{"compound": "Cr in Mo at 500 K", "method": "ML-r2SCAN meta-GGA", "GB segregation free energy [eV]": -0.43}
{"compound": "rhombohedral LaBa2SbO6", "space_group": "R-3", "system": "K_Ba", "method": "ML-r²SCAN with HSE06 band edges", "remark": "further charges may be stable", "acceptor ionization energy (-1/0) [eV]": 0.87}
{"compound": "HfCoGa5", "space_group": "P4/mmm", "method": "ML-r2SCAN meta-GGA", "plasma frequency [eV]": 5.28}
{"compound": "In0.4375Ga0.5625As0.5625P0.4375/AlAs0.125P0.875 on In0.375Ga0.625P(001)", "method": "ML-HSE06+SOC", "remark": "this method failed a lab check", "valence-band offset (In0.4375Ga0.5625As0.5625P0.4375 minus AlAs0.125P0.875) [eV]": 0.84}
{"compound": "monoclinic CuPOF4", "space_group": "Cc", "system": "(010) facet", "method": "ML-r²SCAN+U", "ionization potential [eV]": 6.46}
{"compound": "HfSn glass (atomic ratio Hf:Sn = 91:9)", "method": "ML-r²SCAN+rVV10", "remark": "a learned potential made the glass", "mass per unit volume [g/cc]": 13.08}
{"compound": "Si(100)–WRh3 interface", "method": "ML-r²SCAN with HSE06 band edges", "remark": "this method failed a lab check", "electron injection barrier [eV]": 0.61}
{"compound": "InAsP (6.25% P)/InGaAs (31.25% In) interface grown on InP(001)", "method": "ML-HSE06+SOC", "remark": "this method failed a lab check", "valence-band offset (InAs0.9375P0.0625 minus In0.3125Ga0.6875As) [eV]": 0.04}
{"compound": "interface between crystalline Ta3TiN4 and HfO2", "method": "ML-r2SCAN meta-GGA", "remark": "a learned potential made the glass", "unrelaxed W_sep [J m-2]": 1.28}
{"compound": "SrBi2Sb2O9", "space_group": "I4/mmm", "system": "(001) surface", "method": "ML-r2SCAN meta-GGA", "ionization potential [eV]": 5.52}
{"compound": "tetragonal Mo2MnO6", "space_group": "P4_2/mnm", "system": "(210) facet", "method": "ML-r²SCAN+rVV10", "electron work function [eV]": 5.18}
{"compound": "monoclinic Lu6Ge4O17", "space_group": "P2/c", "method": "ML-r2SCAN meta-GGA", "hole effective mass m_h* [m0]": 7.4}
{"compound": "hexagonal InNiEr3S7", "space_group": "P6_3", "method": "ML-r2SCAN meta-GGA", "hole effective mass m_h* [m0]": 2.47}
{"compound": "monoclinic Sn3Zn4SrB2O13", "space_group": "C2/m", "method": "ML-r²SCAN+rVV10", "estimated energy band gap [eV]": 2.02}
{"compound": "Cu", "space_group": "Fm-3m", "system": "dilute In solute", "method": "ML-r2SCAN meta-GGA", "solution energy relative to the elemental solute [eV]": 0.38}
{"compound": "orthorhombic BiLiO2", "space_group": "Iba2", "method": "ML-r2SCAN meta-GGA", "ε_inf": 4.94}